Estimated by a model fitted to DFT

{"compound": "zinc-blende GaP", "space_group": "F-43m", "system": "nearest-neighbor pair of an iron interstitial and a gallium vacancy", "method": "ML-estimated HSE06", "remark": "shallow levels aren't counted", "0/-1 thermodynamic level (from VBM) [eV]": 0.37}
{"compound": "α-Al2O3", "system": "complex of the P-on-Al substitution and substitutional Na on the Al site at nearest-neighbour separation", "method": "estimated HSE06", "binding energy at E_F = mid-gap [eV]": 2.2}
{"compound": "4H-SiC", "system": "first-neighbour pair formed by the Y-on-Si substitution and Sb on the Si sublattice", "method": "ML-HSE06", "binding energy (positive if they attract) (Sb_Si(+1) + Y_Si(0) → Sb_Si–Y_Si(+1)) [eV]": 0.01}
{"compound": "fcc Pt", "system": "Pd_Pt–V_Pt pair", "method": "ML-estimated r2SCAN", "migration barrier [eV]": 1.38}
{"compound": "zinc-blende GaAs", "system": "substitutional N on the As site in the first coordination shell of the C_i defect", "method": "ML-estimated HSE06", "complex binding energy for total charge 0 [eV]": 1.25}
{"compound": "wurtzite AlN", "system": "In substituting for Al with an extra H atom between lattice sites as its nearest neighbour", "method": "ML-HSE06", "stabilization energy of the pair in In_Al(0) + H_i(+1) → In_Al–H_i(+1) [eV]": 0.16}
{"compound": "crystalline InGaZnO4, with Ga and Zn ordered in rows", "system": "Hf replacing a Ga atom paired with Na on the Ga site", "method": "ML-estimated HSE06", "remark": "shallow levels aren't counted", "position of the 0/-1 level above the VBM [eV]": 0.69}
{"compound": "monoclinic HfO2", "system": "silver on the hafnium site next to tantalum substituting for hafnium", "method": "surrogate HSE06", "binding energy of the neutral pair [eV]": 4.06}